Approximate values from a learned model for known or invented materials (not first-principles results):

MgZnSi2P4 in I-4, sodium-for-zinc substitution (Na_Zn) by ML-r²SCAN with HSE06 band edges (remark: further charges may be stable) => acceptor ionization energy (0/-) 0.30 eV
silver gallium disulfide (AgGaS2) in I-42d, sulfur vacancy defect (Vac_S) by ML-r²SCAN with HSE06 band edges (remark: further charges may be stable) => acceptor ionization energy (0/-) 1.85 eV